Provenance: each value below was estimated by a machine-learned model emulating the named method, and none was calculated or measured. Some random noise has been added.

The short answer is that the estimated HSE06 hybrid DFT binding energy of the complex (isolated defects minus complex) for neutral pair from neutral constituents for a defect pair of hafnium replacing tin and antimony replacing oxygen in cassiterite (tin(IV) oxide) is -0.6 eV.
Using estimated HSE06 hybrid DFT, we find that the pairing energy (neutral pair from neutral constituents, energy cost of separating the pair) for Ni on Ti's site next to interstitial Li in anatase TiO2 (I41/amd) is 3.2 eV.
Here the association energy (positive if bound) for neutral pair from neutral constituents for S on O's site next to interstitial Cl in rutile GeO2 (P42/mnm) is given by estimated HSE06 hybrid DFT as about 0.54 eV.
Question: For As on Si's site next to interstitial Zr in 3C-SiC (F-43m), what is the binding energy for neutral defects (energy released on pairing) in estimated HSE06 hybrid DFT? Answer: 1.38 eV.
The short answer is that the estimated HSE06 hybrid DFT E_bind (neutral defects, isolated defects minus complex) for a complex of an Ag interstitial and a Li substitutional on Ga in beta-gallium oxide is 4.6 eV.
Estimated HSE06 hybrid DFT puts the binding energy Eb (positive means attraction) for neutral pair from neutral constituents for Bi on Cd's site next to interstitial H in zinc-blende CdTe (F-43m) at 1.2 eV.
The binding energy (neutral pair from neutral constituents, positive if bound) obtained with estimated HSE06 hybrid DFT for cobalt at an interstitial site adjacent to iron at an interstitial site in 2H-WSe2 is 1.0 eV.
If estimated HSE06 hybrid DFT is used for the O_Sb-Cr_i complex in zinc-blende GaSb (F-43m, no. 216), the resulting binding energy (positive if they attract) (between neutral defects) is about 2.18 eV.
